These calculated values have been blurred a little, so none is exact

According to approximate HSE, the Y_Al–V_Al complex in corundum (alumina) (remark: Y_Al–v_Al can rearrange into a lower defect) has a transition level above valence band (-1/-3) of 1.37 eV.